Task: estimate the ML-r2SCAN with HSE06 band edges result for a magnesium vacancy (V_Mg) in Zn3MgO4 in P63/mmc (in the growth that favours it most) (remark: further charges may be stable).
Answer: energy of defect formation with the Fermi level at the gap centre 3.5 eV